## 2L Ta
ML-r2SCAN+rVV10 results
remark: this method failed a lab check
work of separation W_sep: 0.399 J m-2

## Ga0.625In0.375P/In0.1875Al0.6875Ga0.125P heterojunction on a (001) GaAs substrate
ML-HSE06 + spin-orbit coupling results
remark: this method failed a lab check
valence-band offset (In0.375Ga0.625P minus In0.1875Al0.6875Ga0.125P): 0.32 eV

## glassy Hf0.47Ta0.3Ga0.2La0.03O2.035
ML-r2SCAN+rVV10 results
remark: a learned potential made the glass
mass density: 8.11 g cm⁻³

## orthorhombic In2Se4Sr (space group Cccm, orthorhombic)
ML-r2SCAN+rVV10 results
predicted band gap Eg: 2.14 eV

## rhombohedral HgO6Sc3 (space group R-3, rhombohedral)
ML-r2SCAN+U, with HSE06's ε∞ results
static dielectric constant κ: 18.8

## tetragonal N2NbZr (space group P4/nmm, tetragonal), (112) facet
ML-PBEsol results
surface energy σ: 1.84 J m-2

## rhombohedral CeN2P2Th2 (space group R-3m, rhombohedral), v_N[0] defect, N-rich
ML-r2SCAN results
defect formation enthalpy ΔHf: 3.16 eV

## monoclinic As3CeCu2Ge3S2 (space group Pm, monoclinic)
ML-r2SCAN+rVV10 results
K0: 72 GPa